Machine-learning estimates, not calculations

Compound; Case; Theory; Migration barrier [eV]
β-Si3N4; interstitial Lu (Lu(i)) diffusion, charge state +1; surrogate HSE06; 0.41
fluorite-type CoSi2; migration of the Nb(Si)–V(Si) pair; ML-r²SCAN; 2.11
tetragonal ZrO2; migration of the Te(O)–V(O) pair, charge state 0; ML-predicted r²SCAN; 3.77
Ir; migration of the Nb(Ir)–V(Ir) pair; surrogate r²SCAN; 2.47